ML-r²SCAN gives Gd2O2Te in P-3m1 (remark: without LO-TO splitting) a highest zone-center phonon of 424 cm⁻¹.

ML-r²SCAN predicts that W2YbK13C2O18 in P-3m1 has a predicted band gap of 0.84 eV.

ML-r²SCAN predicts that RhPtAuIn in F-43m has a formation energy of -0.28 eV per atom.

ML-r2SCAN with HSE06 band edges gives an O-on-N substitution (ON) in SrMg3TiN4 (strontium magnesium titanium nitride) in Cm (in the growth that favours it most) (remark: further charges may be stable) a formation energy with Fermi level in mid gap of -0.02 eV.

ML-RPBE predicts that the intermetallic TbFe4Al8(100) surface in I4/mmm has an adsorption energy of O by RPBE of -1.69 eV.

ML-r²SCAN predicts that the Nb3Cu/HfO2 interface (remark: a learned potential made the glass; this method failed a lab check) has an effective work function of 3.79 eV.

ML-PBE0 predicts that LuZrNbO6 in P21/c has an electronic permittivity of 4.39.

ML-HSE06 + spin-orbit coupling gives In0.875Ga0.125As/In0.25Al0.75Sb on In0.75Al0.25As(001) (remark: this method failed a lab check) an electron barrier from the first layer into the second of 1.16 eV.

ML-r2SCAN on a learned potential's paths gives Hf hopping between interstitial positions in intermetallic YAu2Hf4 in I4/mmm (path: the easiest) a migration barrier of 0.61 eV.

ML-r2SCAN+rVV10 gives tetragonal Pb2ZrTiO6 (110) [perovskite (100)]/cubic CaO (100) (remark: this method failed a lab check) a work of separation of 1.55 J/m².

an ML model of a dielectric-dependent hybrid + spin-orbit coupling predicts that Ca0.5Pb0.5SnO3/LaIn0.5Lu0.5O3 on KNb0.25Sb0.75O3(001) (remark: this method failed a lab check) has an electron barrier from the first layer into the second of 2.34 eV.

ML-HSE gives Sm3SbO7 in F-43m (remark: 4f levels left out) a predicted band gap of 4.48 eV.